# ML estimates (not simulated directly)

Q: What does ML-DFT (r2SCAN) give for K₆Hf₃Ti₈NiS₂₂ in R3m?
A: The elastic modulus c33 is 73 GPa.